{"formula": "P63/mmc C(0001) on Pmn21 Ag3PS4(010)", "xc": "ML-r²SCAN+rVV10 with HSE06 band edges", "remark": "this method failed a lab check", "electron barrier [eV]": 0.76}
{"formula": "Al2TiO5(011) (Cmcm) covered by Nb5Se4(110) (I4/m)", "xc": "ML-r²SCAN+rVV10 with HSE06 band edges", "remark": "this method failed a lab check", "electron barrier [eV]": 0.60}
{"formula": "Ba4Sb2O(001) (I4/mmm) covered by Ag(111) (Fm-3m)", "xc": "ML-r²SCAN+rVV10 with HSE06 band edges", "remark": "this method failed a lab check", "electron barrier [eV]": 0.15}
{"formula": "ZrO2(001) (P42/nmc) covered by Dy(10-10) (P63/mmc)", "xc": "ML-r²SCAN+rVV10 with HSE06 band edges", "remark": "this method failed a lab check; 4f levels left out", "electron barrier [eV]": 0.81}
{"formula": "BaNb2O6(021) (C2221) covered by TiH2(101) (I4/mmm)", "xc": "ML-r²SCAN+rVV10 with HSE06 band edges", "remark": "this method failed a lab check", "electron barrier [eV]": 0.29}
{"formula": "BeO(10-10) (P63mc) covered by Ti(0001) (P63/mmc)", "xc": "ML-r²SCAN+rVV10 with HSE06 band edges", "remark": "this method failed a lab check", "electron barrier [eV]": 4.45}
{"formula": "Pm-3m TmAu(110) on I-4 BPO4(100)", "xc": "ML-r²SCAN+rVV10 with HSE06 band edges", "remark": "this method failed a lab check; 4f levels left out", "electron barrier [eV]": 2.95}
{"formula": "CaHBr(001) (P4/nmm) covered by Pt3Ge(101) (I4/mcm)", "xc": "ML-r²SCAN+rVV10 with HSE06 band edges", "remark": "this method failed a lab check", "electron barrier [eV]": 2.26}
{"formula": "InSe(0001) (R3m) covered by Pd7Se2(001) (P21/c)", "xc": "ML-r²SCAN+rVV10 with HSE06 band edges", "remark": "this method failed a lab check", "electron barrier [eV]": 0.11}
{"formula": "P4/mmm TiAlN2(001) [rock salt (100)] on Pnma ScAlO3(110)", "xc": "ML-r²SCAN+rVV10 with HSE06 band edges", "remark": "this method failed a lab check", "electron barrier [eV]": 1.73}
{"formula": "Cmcm ZrGe2(001) on R3m InSe(0001)", "xc": "ML-r²SCAN+rVV10 with HSE06 band edges", "remark": "this method failed a lab check", "electron barrier [eV]": -0.20}
{"formula": "Li2CN2(101) (I4/mmm) covered by NiSi(011) (Pnma)", "xc": "ML-r²SCAN+rVV10 with HSE06 band edges", "remark": "this method failed a lab check", "electron barrier [eV]": 2.04}
{"formula": "Pm-3n W(110) on Pmn21 AgCu2PS4(010)", "xc": "ML-r²SCAN+rVV10 with HSE06 band edges", "remark": "this method failed a lab check", "electron barrier [eV]": 1.75}
{"formula": "V2O5(001) (P21/m) covered by VH2(111) (Fm-3m)", "xc": "ML-r²SCAN+rVV10 with HSE06 band edges", "remark": "this method failed a lab check", "electron barrier [eV]": 0.35}
{"formula": "KMgF3(100) (Pm-3m) covered by Ta2Se(001) (P4/nmm)", "xc": "ML-r²SCAN+rVV10 with HSE06 band edges", "remark": "this method failed a lab check", "electron barrier [eV]": 4.57}
{"formula": "Ge4As2Te7(0001) (R-3m) covered by Cu(110) (Fm-3m)", "xc": "ML-r²SCAN+rVV10 with HSE06 band edges", "remark": "this method failed a lab check", "electron barrier [eV]": 0.05}